Rough figures, taken from calculations and perturbed at random

- zircon, ZrSiO4, complex of Al replacing a Si atom and Y replacing a Zr atom: approximate HSE06 binding energy (positive if they attract) (Al_Si(0) + Y_Zr(-1) → Al_Si–Y_Zr(-1)) -0.42 eV